Estimated by a model fitted to DFT

compound & method & remark & work of separation [J/m²] \\
\hline
cubic TaC(100) on top of cubic ZnSe₂(100) & ML-r2SCAN+rVV10 & this method failed a lab check: work of separation & 0.98 \\
Pbcn W2C(101) on Pnma CaH2(001) & ML-r2SCAN+rVV10 & this method failed a lab check: work of separation & 2.65 \\
tetragonal RbN₃(100) on top of α-SrTa₂O₆(101) & ML-r2SCAN+rVV10 & - & 0.71 \\
P4/mbm Hf3Si2(110) on Pnma LaGaO3(110) & ML-r2SCAN+rVV10 & this method failed a lab check: work of separation & 3.19 \\
hexagonal Pt₂Ge(112̄1) on top of FeB-type TiB(101) & ML-r2SCAN+rVV10 & - & 4.76 \\
cubic CdTe(110) on top of β-ZrMo₂O₈(001) & ML-r2SCAN+rVV10 & - & 0.32 \\
tetragonal Fe₂B(001) on top of hexagonal Zn(0001) & ML-r2SCAN+rVV10 & - & 3.12 \\
P63/mmc Nb4AlC3(0001) on Im-3m Ta(110) & ML-r2SCAN+rVV10 & - & 5.18 \\
cubic TiC(100) on top of tetragonal AgGaS₂(110) & ML-r2SCAN+rVV10 & this method failed a lab check: work of separation & 0.68 \\
hexagonal Ta₂AlC(0001) on top of TaN(101̄1) (P6̄m2) & ML-r2SCAN+rVV10 & - & 5.15 \\
orthorhombic Cr₃C₂(001) on top of hexagonal TiB₂(101̄2) & ML-r2SCAN+rVV10 & - & 4.7 \\
hexagonal Nb₃Se₄(101̄0) on top of B3 AlSb(110) & ML-r2SCAN+rVV10 & this method failed a lab check: work of separation & 0.82 \\
P63/mmc V2AlC(0001) on Pmn21 Ag3PS4(010) & ML-r2SCAN+rVV10 & this method failed a lab check: work of separation & 2.93 \\
tetragonal NbRu(101) on top of orthorhombic Y₃TaO₇(100) & ML-r2SCAN+rVV10 & this method failed a lab check: work of separation & 1.88 \\
cubic PbF₂(110) on top of orthorhombic Sr₂Nb₂O₇(010) & ML-r2SCAN+rVV10 & - & 0.99 \\
orthorhombic SrSn(010) on top of orthorhombic GeF₂(101) & ML-r2SCAN+rVV10 & this method failed a lab check: work of separation & 0.9 \\